Machine-learning estimates, not calculations

At the ML-predicted HSE06 level, Bi on Si's site next to Pd on Ge's site in zinc-blende SiGe (space group F-43m) (an ordered alloy) shows an equilibrium binding energy at the conduction band's bottom of 0.95 eV.

According to estimated HSE06, S substituting for O paired with Sr replacing a Zr atom in monoclinic ZrO2 (remark: shallow levels aren't counted) has a thermodynamic charge transition level (+2/0) from the valence band of 1.89 eV.

At the ML-HSE06 level, the C_O-S_O complex in bixbyite In2O3 (remark: shallow levels aren't counted) shows a transition level above valence band (+4/+2) of 1.99 eV.

At the ML-HSE06 level, O substituting for C next to Hf substituting for C in diamond (remark: shallow levels aren't counted) shows a -1/-2 thermodynamic level below the CBM of 0.77 eV.

According to ML-estimated HSE06, one B atom in place of a host Hf atom next to an extra F atom between lattice sites in monoclinic HfO2 has an association energy for B_Hf(-1) + F_i(0) → B_Hf–F_i(-1) of 1.04 eV.

At the estimated r2SCAN level, Pd atom at an interstitial site in the +2 charge state in ZnO (space group P63mc) (wurtzite) shows a migration barrier of 0.82 eV.

At the ML-estimated HSE06 level, a complex of substitutional Ta on the Hf site and Y substituting for Si at nearest-neighbour separation in HfSiO4 (space group I41/amd) shows an association energy for Ta_Hf(0) + Y_Si(-1) → Ta_Hf–Y_Si(-1) of 0.36 eV.

At the ML-estimated HSE06 level, Al_i [+1] in Ga2O3 (β-phase) shows a kinetic barrier to long-range diffusion of 1.27 eV.